# Learned estimates of DFT results for materials that may not exist (not simulated directly)

[ML-HSE06 + SOC] ZnS1−xTex (x = 0.5625)/InxAl1−xAs (x = 0.8125) interface, (001) orientation, at the in-plane lattice constant of GaAs (remark: this method failed a lab check): electron barrier from the first layer into the second = -0.82 eV
[an ML model of a dielectric-dependent hybrid + SOC] YScO3/SrTiO3 on NaTaO3(001) (remark: this method failed a lab check): hole barrier from the first layer into the second = -0.22 eV
[ML-GGA-PBEsol] tetragonal Zr3Si4Se (105) surface [I-4m2]: surface energy = 1.47 J/m²
[ML-r²SCAN] orthorhombic VRu6Ga5 [Immm]: plasma frequency = 4.10 eV
[ML-r2SCAN with HSE06 band edges] CsGaSb2 [Cmme], Pt on Ga's site, in the growth that favours it most (remark: further charges may be stable): formation energy with Fermi level in mid gap = 1.70 eV
[an ML model of a dielectric-dependent hybrid + SOC] LaInO3/PbZrO3 interface, (001) orientation, at the in-plane lattice constant of Sr0.5Pb0.5ZrO3 (remark: this method failed a lab check): electron barrier from the first layer into the second = -0.69 eV
[ML-r²SCAN] monoclinic Rb4GeO8 [C2/m], V_O⁰, oxygen-rich environment: formation energy = 0.22 eV
[ML-r2SCAN+rVV10 with HSE06 band edges] monoclinic W2OS3 [Pm], S_W, at the allowed chemical potentials that minimize its formation energy (remark: further charges may be stable): formation energy with Fermi level in mid gap = 4.41 eV
[ML-r²SCAN] cubic IrPSe [P213], T/K = 300: isotopically pure lattice thermal conductivity = 41 W/(m K)
[ML-r2SCAN+rVV10] interface between Pt(001) and Li3PO4(110) (remark: this method failed a lab check): work of separation = 0.68 J/m²
[ML-r²SCAN] monoclinic La3Ag2Al4 [C2/m]: bulk modulus = 62 GPa
[ML-r2SCAN+rVV10] two-layer TaTe2I2 (remark: this method failed a lab check): work of separation = 0.243 J/m²
[ML-HSE] monoclinic Lu3Al4BiMo2O15 [P21]: estimated band gap = 3.24 eV
[ML-HSE06 on a learned potential's paths] monoclinic LiAl4AgGeO7 [P21/m], silver vacancy (V_Ag) diffusion, ion charge: 3, path: the easiest: migration barrier = 0.87 eV
[ML-r2SCAN+rVV10] a-Fe–Ge (9 at.% Fe and 91 at.% Ge) (remark: a learned potential made the glass): density = 5.54 g/cm³
[ML-r2SCAN+rVV10] Zr(10-10)/1L WS2: unrelaxed work of separation = 2.11 J/m²